## MgCdSeS in Pca2₁, temperature: 300
ML-DFT (r2SCAN) results
lattice contribution to the thermal conductivity at 300 K (directional average, single isotope per element, r2SCAN + BTE): 5.7 W m-1 K-1

## Gd₁₁La₅O₂₄ in C2, T = 300 K
ML-DFT (r2SCAN) results
lattice contribution to thermal conductivity in the isotopically pure limit: 7.3 W m-1 K-1

## Sr₇Pm₂Cu₇Rh₇Se₃S₂₁ in P3̄1m
ML-r2SCAN+rVV10 results
lattice contribution to the thermal conductivity at 300 K (directional average, single isotope per element, r2SCAN + BTE): 1.65 W m-1 K-1

## GeTiWO6 in P1, at 300 K
ML-r2SCAN+U results
lattice contribution to thermal conductivity in the isotopically pure limit: 4.6 W m-1 K-1

## CaGa2SnO6 in R-3
ML-DFT (r2SCAN) results
lattice contribution to the thermal conductivity at 300 K (directional average, single isotope per element, r2SCAN + BTE): 8.9 W m-1 K-1

## Li4Ga2CoAsO10 in C2/c
ML-DFT (r2SCAN) results
lattice contribution to the thermal conductivity at 300 K (directional average, single isotope per element, r2SCAN + BTE): 9.8 W m-1 K-1

## BaGeS₃ in Pnma, temperature: 300
ML-DFT (r2SCAN) results
lattice contribution to the thermal conductivity at 300 K (directional average, single isotope per element, r2SCAN + BTE): 1.42 W m-1 K-1

## HfON2 in P63/mmc
ML-r2SCAN+rVV10 results
lattice contribution to the thermal conductivity at 300 K (directional average, single isotope per element, r2SCAN + BTE): 12.1 W m-1 K-1

## SiSn₂Ge₃Se₁₂ in Pnna, T = 300 K
ML-r2SCAN+rVV10 results
lattice contribution to thermal conductivity in the isotopically pure limit: 0.90 W m-1 K-1

## FeTiSbO₆ in P4₂nm, T = 300 K
ML-r2SCAN+U results
lattice contribution to thermal conductivity in the isotopically pure limit: 13.6 W m-1 K-1

## Ag₂HfGeS₄ in P1, T = 300 K
ML-DFT (r2SCAN) results
lattice contribution to thermal conductivity in the isotopically pure limit: 0.62 W m-1 K-1

## Fe7RuO12 in P1, at 300 K
ML-r2SCAN+U results
lattice contribution to thermal conductivity in the isotopically pure limit: 7.9 W m-1 K-1

## AsPAu2S4 in Cc, at 300 K
ML-DFT (r2SCAN) results
lattice contribution to thermal conductivity in the isotopically pure limit: 0.94 W m-1 K-1

## HfH₅N₈Cl in P1̄, T = 300 K
ML-r2SCAN+rVV10 results
lattice contribution to thermal conductivity in the isotopically pure limit: 1.55 W m-1 K-1

## ZnCo₇O₈ in P3m1
ML-DFT (r2SCAN) results
lattice contribution to the thermal conductivity at 300 K (directional average, single isotope per element, r2SCAN + BTE): 29.1 W m-1 K-1

## Ga₂Ag₁₀GeS₁₀ in Pna2₁, T = 300 K
ML-DFT (r2SCAN) results
lattice contribution to thermal conductivity in the isotopically pure limit: 0.291 W m-1 K-1

## Ra₂LaNbSiO₈ in P1̄, T = 300 K
ML-DFT (r2SCAN) results
lattice contribution to thermal conductivity in the isotopically pure limit: 1.16 W m-1 K-1

## orthorhombic thulium orthochromite, T = 300 K
ML-r2SCAN+U results
lattice contribution to thermal conductivity in the isotopically pure limit: 8.5 W m-1 K-1

## RbCs2InAs2 in Pbcm
ML-r2SCAN+rVV10 results
lattice contribution to the thermal conductivity at 300 K (directional average, single isotope per element, r2SCAN + BTE): 0.43 W m-1 K-1

## Hf₆Th₄Zr₅Se₃₀ in P3̄1m
ML-r2SCAN+rVV10 results
lattice contribution to the thermal conductivity at 300 K (directional average, single isotope per element, r2SCAN + BTE): 2.73 W m-1 K-1

## thallium bismuth sulfide (TlBiS₂) in R3̄m
ML-r2SCAN+rVV10 results
lattice contribution to the thermal conductivity at 300 K (directional average, single isotope per element, r2SCAN + BTE): 1.20 W m-1 K-1

## Ba₃TeRu₂O₉ in C2/c, T = 300 K
ML-DFT (r2SCAN) results
lattice contribution to thermal conductivity in the isotopically pure limit: 1.38 W m-1 K-1

## KFe₂S₃ in Cmcm, T = 300 K
ML-DFT (r2SCAN) results
lattice contribution to thermal conductivity in the isotopically pure limit: 1.05 W m-1 K-1

## C8H6IN3 in Pna21, temperature: 300
ML-r2SCAN+rVV10 results
lattice contribution to the thermal conductivity at 300 K (directional average, single isotope per element, r2SCAN + BTE): 1.30 W m-1 K-1

## Cs3GdSc2O6 in C2/m, temperature: 300
ML-DFT (r2SCAN) results
lattice contribution to the thermal conductivity at 300 K (directional average, single isotope per element, r2SCAN + BTE): 3.5 W m-1 K-1

## FrOH·H2O in Amm2
ML-DFT (r2SCAN) results
lattice contribution to the thermal conductivity at 300 K (directional average, single isotope per element, r2SCAN + BTE): 1.37 W m-1 K-1

## C₁₀H₁₂Br₄O in P2₁, temperature: 300
ML-DFT (r2SCAN) results
lattice contribution to the thermal conductivity at 300 K (directional average, single isotope per element, r2SCAN + BTE): 0.96 W m-1 K-1

## CsRbTbDyS4 in P21212, at 300 K
ML-DFT (r2SCAN) results
lattice contribution to thermal conductivity in the isotopically pure limit: 2.29 W m-1 K-1

## Mg₂Hf(CN₂)N₂ in P3̄m1, temperature: 300
ML-DFT (r2SCAN) results
lattice contribution to the thermal conductivity at 300 K (directional average, single isotope per element, r2SCAN + BTE): 11.0 W m-1 K-1

## erbium oxyselenide (Er₂O₂Se) in P3̄m1, T = 300 K
ML-DFT (r2SCAN) results
lattice contribution to thermal conductivity in the isotopically pure limit: 16.1 W m-1 K-1

## Ca2CrTa2O8 in P-1, at 300 K
ML-r2SCAN+U results
lattice contribution to thermal conductivity in the isotopically pure limit: 3.5 W m-1 K-1

## Ba₂Ca₂As₂O in I4/mmm, T = 300 K
ML-r2SCAN+rVV10 results
lattice contribution to thermal conductivity in the isotopically pure limit: 3.9 W m-1 K-1